Properties predicted by machine learning (not first-principles results)

Q: What does ML-r2SCAN+rVV10 give for bilayer HfNbS4 (remark: this method failed a lab check)?
A: The work of separation W_sep is 0.33 J m-2.

Q: What does ML-r2SCAN with HSE06 band edges give for ZrIr3 on AlGaN2(10-10) (remark: this method failed a lab check)?
A: The n-type Schottky barrier is 2.1 eV.

Q: What does ML-r2SCAN+rVV10 give for amorphous Te–Bi–Ti–O (23.1 at.% Te, 10.2 at.% Bi, 1.8 at.% Ti and 65 at.% O) (remark: a learned potential made the glass)?
A: The Young's modulus (Y) is 43 GPa.

Q: What does ML-r²SCAN give for neutral Va_S in monoclinic Ti₄IrS₈ (C2/m) (S-rich)?
A: The E_f is 2.4 eV.

Q: What does ML-r²SCAN give for tetragonal Sc₂ZrTiO (P4/mmm)?
A: The plasma frequency is 2.2 eV.

Q: What does an ML model of a dielectric-dependent hybrid + spin-orbit coupling give for PbTiO3/LaGaO3 on Sr0.5Pb0.5HfO3(001) (remark: this method failed a lab check)?
A: The conduction-band edge of LaGaO₃ above that of PbTiO₃ is 1.9 eV.

Task: estimate the ML-r2SCAN+rVV10 result for a hexagonal Hf₅Ge₃(101̄0)/cubic Cs₂ZrCl₆(110) junction (remark: this method failed a lab check).
Answer: W_sep 0.9 J m-2

Q: What does ML-r2SCAN with HSE06 band edges give for the MgB₂/H-terminated diamond(110) metal-semiconductor junction (remark: this method failed a lab check)?
A: The n-type Schottky barrier is 4.9 eV.

Task: estimate the ML-r2SCAN+rVV10 result for orthorhombic Sr₇Ga₂Co₇Cu (C222₁).
Answer: estimated bandgap energy 0.0 eV

Task: estimate the ML-r2SCAN+rVV10 with HSE06 band edges result for monolayer ZrSe2 on Zn(10-10) (remark: this method failed a lab check).
Answer: n-type Schottky barrier 0.3 eV

Task: estimate the ML-r2SCAN+rVV10 result for amorphous Al–Hf–Si–Zr–O (21.8 at.% Al, 6.7 at.% Hf, 5.5 at.% Si, 3 at.% Zr and 63 at.% O) (remark: a learned potential made the glass).
Answer: Young's modulus (Y) 137 GPa

Task: estimate the ML-r2SCAN with HSE06 band edges result for Bᵢ in tetragonal Ag₂BeGeS₄ (I4̄) (at the allowed chemical potentials that minimize its formation energy) (remark: further charges may be stable).
Answer: E_form (EF at midgap) 3.2 eV